Surrogate-model predictions

Q: What does ML-DFT-r2SCAN give for indium hopping between interstitial positions in LiTaO$_3$ in R3c, no. 161 (rhombohedral, q = +1)?
A: The migration barrier is 1.2 eV.

Task: estimate the estimated DFT-r2SCAN result for migration of the $\mathrm{Li_{La}}$–$\mathrm{Vac_{La}}$ pair in La$_2$O$_3$ in P$\bar{3}$m1, no. 164 (hexagonal, q = -5).
Answer: migration barrier 1.28 eV

Task: estimate the estimated DFT-r2SCAN result for nickel hopping between interstitial positions in TiO$_2$ in I4$_1$/amd, no. 141 (anatase, q = +3).
Answer: migration barrier 0.89 eV

Task: estimate the ML-DFT-HSE06 result for migration of the $\mathrm{Ta_{Y}}$–$\mathrm{Vac_{Y}}$ pair in YOF in R$\bar{3}$m, no. 166 (rhombohedral, q = -2).
Answer: migration barrier 3.28 eV

Q: What does surrogate DFT-HSE06 give for migration of the $\mathrm{In_{Zn}}$–$\mathrm{Vac_{Zn}}$ pair in ZnO in P6$_3$mc, no. 186 (wurtzite, q = -1)?
A: The migration barrier is 1.35 eV.

Q: What does ML-estimated DFT-r2SCAN give for migration of the $\mathrm{Ni_{B}}$–$\mathrm{Vac_{B}}$ pair in BAs in F$\bar{4}$3m, no. 216 (zinc-blende, q = +1)?
A: The migration barrier is 3.26 eV.

Task: estimate the surrogate DFT-r2SCAN result for nitrogen hopping between interstitial positions in HfO$_2$ in Pca2$_1$, no. 29 (polar orthorhombic, q = -1).
Answer: migration barrier 1.04 eV

Q: What does ML-predicted DFT-r2SCAN give for chromium hopping between interstitial positions in SiO$_2$ in P3$_2$21, no. 154 (α-quartz, q = +3)?
A: The migration barrier is 0.57 eV.